Estimated by a model fitted to DFT

- monoclinic HfO2, Ba atom occupying a Hf site next to interstitial Be: surrogate HSE06 E_B (neutral) 6.93 eV
- 4H-SiC, one Cu atom in an interstitial position in the first coordination shell of Na at a site normally held by C: estimated HSE06 fixed-charge binding energy for Na_C(-2) + Cu_i(+1) → Na_C–Cu_i(-1) 1.99 eV